formula; theory; remark; Young's modulus [GPa]
amorphous zinc tungsten oxynitride (Zn0.7W0.3O0.783N0.544); ML-r²SCAN+rVV10; a learned potential made the glass; 81
amorphous Fe0.67Ni0.19Zr0.07Si0.07 alloy; ML-DFT (r2SCAN); "a learned potential made the glass; the modulus is about 15% above a fully relaxed glass's"; 138
amorphous La56Si36S8 oxide; ML-r²SCAN+rVV10; a learned potential made the glass; 74
amorphous Co62W21Si17 oxide; ML-r²SCAN+rVV10; a learned potential made the glass; 62
a-Ta0.52Bi0.38Ba0.1O1.97; ML-r²SCAN+rVV10; a learned potential made the glass; 64
amorphous Ni75Al25; ML-DFT (r2SCAN); "a learned potential made the glass; the modulus is about 15% above a fully relaxed glass's"; 125
a-Te0.44Sn0.41Ca0.15O1.85; ML-r²SCAN+rVV10; a learned potential made the glass; 69
a-Hf0.54Zr0.23Ge0.18Si0.05Ox; ML-r²SCAN+rVV10; a learned potential made the glass; 126